# Learned estimates of DFT results for materials that may not exist (not simulated directly)

1. orthorhombic CaAs (1 0 1) (Pnma): ML-r²SCAN electron work function 2.71 eV
2. Sc3HfN3 (P3): ML-HSE06 estimated Eg 0.00 eV
3. tetragonal Ti35PdN36 (P4/mmm): ML-r²SCAN E_form -1.86 eV atom⁻¹
4. monoclinic ordered Zr0.25Ti0.75V2 (Cm): ML-r²SCAN shear modulus μ 17.4 GPa
5. monoclinic GaSr2GeN (P2_1/m), Si substitutional on Ga: ML-DD-RSH-CAM (remark: further charges may be stable) (+/0) donor level above the valence band 0.48 eV
6. triclinic VAg2Na4PS8 (P1): ML-r²SCAN estimated Eg 1.43 eV
7. monoclinic NpKGeO5 (C2/c): ML-r²SCAN (remark: without LO-TO splitting) maximum zone-center phonon frequency (no LO-TO splitting) 843 cm^-1
8. orthorhombic SrHfO3(010)/cubic ZnTe(100) heterojunction: ML-r2SCAN+rVV10 with HSE06 band edges VBO (SrHfO3 relative to ZnTe) -2.46 eV
9. monoclinic V2Cu2O7 (C2/c), neutral missing vanadium atom, V-rich: ML-r²SCAN defect formation energy 11.25 eV
10. TiAl(101) on HfSi2(111) (C49 structure): ML-r2SCAN+rVV10 (remark: this method failed a lab check) ideal work of separation 3.01 J m⁻²
11. tetragonal Ni5RhY8 (I-4): ML-r²SCAN ħω_p 2.03 eV
12. La14InGe7Bi44 (I-4m2): ML-r2SCAN+rVV10 E_form -0.52 eV atom⁻¹